These calculated values have been blurred a little, so none is exact

approximate hybrid DFT (HSE06) predicts that copper at an interstitial site next to a lanthanum atom occupying a hafnium lattice site (Cu_i–La_Hf) in monoclinic HfO2 (P2_1/c, No. 14) (remark: the host may rearrange around La_Hf(+2)) has an Eb (Fermi level at the host's own trapped hole's level, > 0 is attractive) of -0.4 eV.